Surrogate-model predictions

ML-r2SCAN+rVV10 run on P-31m Ta2N(10-10) on Fm-3m BaS(100) (remark: this method failed a lab check: work of separation) finished: interface separation energy = 1.4 J/m^2
ML-r2SCAN+rVV10 run on Co2Si(101) on a BaCu2Se2(100) substrate (remark: this method failed a lab check: work of separation) finished: interface separation energy = 2.5 J/m^2
ML-r2SCAN+rVV10 run on ScAl3(100) on a Ni3P(110) substrate finished: interface separation energy = 3 J/m^2
ML-r2SCAN+rVV10 run on SrGd2O4(001) on a BeSiN2(010) substrate finished: interface separation energy = 2.1 J/m^2
ML-r2SCAN+rVV10 run on CuPd(110) on NaF(110) (remark: this method failed a lab check: a work of adhesion's change between two substrates) finished: work of interfacial separation per unit area = 0.7 J/m^2
ML-r2SCAN+rVV10 run on PdHg(110) on a ZnTe(111)B substrate (remark: this method failed a lab check: work of separation) finished: interface separation energy = 0.9 J/m^2
ML-r2SCAN+rVV10 run on CaAg(001) on a LaCu2(10-11) substrate finished: interface separation energy = 1.6 J/m^2
ML-r2SCAN+rVV10 run on NbB2(11-20) on a monoclinic MoO2(010) substrate finished: interface separation energy = 2.3 J/m^2